Estimates, from a fitted model

For each compound: ML-estimated formation enthalpy [eV/atom]; ML-estimated thermal conductivity [W m⁻¹ K⁻¹]; ML-estimated bulk modulus K [gigapascals]; ML-estimated Debye temperature [K]; ML-estimated average volume per atom [Å³/atom]
La6Eu2H3N3Cl10: -2.22 1.32 47.6 245 22.1
Bi3Ag [Im-3m, No. 229]: 0.04 14.7 49.3 116 28.2
BrCo [Pm-3m, No. 221]: -0.46 4.76 29.7 182 21.2
Hf3Ti4Al: -0.14 10.6 104 286 19.16
CsCd3Br7: -1.27 0.446 15.7 130 32.1
Se3N2 [Fd-3m, No. 227]: 0.46 1.97 14.8 161 22.0
Ta2Ni4O9: -2.11 4.92 189 492 10.49
Pd2P3: -0.43 12.8 119 335 16.31
Sr14Si19: -0.46 4.57 49.6 333 26.2
YLiS2 [P63/mmc, No. 194]: -2.13 3.03 48.8 346 20.6
Na4As: -0.41 8.3 19.3 265 27.1
Pr2Sn: -0.73 3.82 52 208 31.1
ZrBiMn2: -0.32 9.1 83 267 18.80
TiCl5: -1.56 1.24 7.7 157 29.3
Na2Sc3H9O10: -2.08 3.45 43.0 481 9.68
Li18W5N16: -0.78 5.8 61 445 11.33
NaEu2Cl7: -2.38 1.29 29.6 200 25.1
BaLi4(BiSe3)2: -1.10 0.59 36.6 212 24.4
La2Cu: -0.12 8.2 34.2 163 29.0
Cu3AuO2 [I4132, No. 214]: -0.46 3.05 105 155 13.87
Y3Si: -0.55 2.29 57 296 27.3
NaCeCs2Br6: -2.16 0.58 16.5 140 37.7
RbLuBeO3: -3.06 2.50 90 356 14.41
HfAl0.2Zn2.8: -0.31 22.8 110 309 16.31